# Predictions of a model fitted to DFT (not first-principles results)

LuCuMn2O4 (space group P-1, #2) / ML-HSE06 / predicted band gap: 2.6 eV
amorphous Si66B34 oxynitride with 34% N / ML-r2SCAN (remark: a learned potential made the glass) / static dielectric constant: 4.7
amorphous Si33Ba2.9O54.5N9.6 / ML-r²SCAN with HSE06's shift (remark: a learned potential made the glass; this method failed a lab check) / predicted Tauc gap: 5.8 eV
zirconia covered by PtNi / ML-r2SCAN (remark: a learned potential made the glass; this method failed a lab check) / effective work function: 4.8 eV